A fitted model's guesses for real and hypothetical materials.

compound	symmetry	method	effective mass of electrons [m_e]
BiVS4	C2	ML-r²SCAN	1.8
Ga2LiCsGe2Se8	P21, No. 4	ML-r2SCAN+rVV10	0.8